amorphous SiO₂ with a Ca₃Al metal gate
functional: ML-r²SCAN
remark: a learned potential made the glass; this method failed a lab check
eWF: 2.94 eV

amorphous Al₂O₃ with a BiMo metal gate, interfacial oxygen 4.5 nm⁻²
functional: ML-r²SCAN
remark: a learned potential made the glass; this method failed a lab check
eWF: 4.73 eV

amorphous SiO₂ with an Ir₃Cr metal gate
functional: ML-r²SCAN
remark: a learned potential made the glass; this method failed a lab check
eWF: 4.71 eV

Y3Sb on amorphous HfO2 with 2 O/nm² between them
functional: ML-r²SCAN
remark: a learned potential made the glass; this method failed a lab check
eWF: 3.30 eV

amorphous SiO₂ with a BaMo metal gate
functional: ML-r²SCAN
remark: a learned potential made the glass; this method failed a lab check
eWF: 2.84 eV

amorphous SiO₂ with a HfLa metal gate
functional: ML-r²SCAN
remark: a learned potential made the glass; this method failed a lab check
eWF: 3.11 eV

amorphous HfO₂ with a crystalline ZrAlN₂ metal gate, interfacial oxygen 7 nm⁻²
functional: ML-r²SCAN
remark: a learned potential made the glass; this method failed a lab check
eWF: 4.88 eV

amorphous SiO₂ with a Be₃Zr metal gate
functional: ML-r²SCAN
remark: a learned potential made the glass; this method failed a lab check
eWF: 3.78 eV

largely disordered BeTa on amorphous HfSiO4
functional: ML-r²SCAN
remark: a learned potential made the glass; this method failed a lab check
eWF: 3.97 eV

amorphous Al₂O₃ with an OsPd metal gate
functional: ML-r²SCAN
remark: a learned potential made the glass; this method failed a lab check
eWF: 4.76 eV

amorphous HfO₂ with a crystalline AlY metal gate, interfacial oxygen 4.5 nm⁻²
functional: ML-r²SCAN
remark: a learned potential made the glass; this method failed a lab check
eWF: 3.37 eV

TiPt on amorphous SiO2
functional: ML-r²SCAN
remark: a learned potential made the glass; this method failed a lab check
eWF: 4.01 eV